Machine-learning estimates, not calculations

We ran estimated hybrid DFT (HSE06) on a zirconium atom occupying a hafnium lattice site paired with a vanadium interstitial defect in monoclinic HfO2 and found that its pairing energy (Zr_Hf⁰ + vanadium_i⁻² → (Zr_Hf-vanadium_i)⁻², positive = bound) is 0.28 eV.